Output of a DFT surrogate for possibly hypothetical materials.

[ML-HSE06 on a learned potential's paths] O3Y2 [P21/c, No. 14], oxygen vacancy (V_O) diffusion, ion charge: -2, path: the easiest: migration energy = 0.7 eV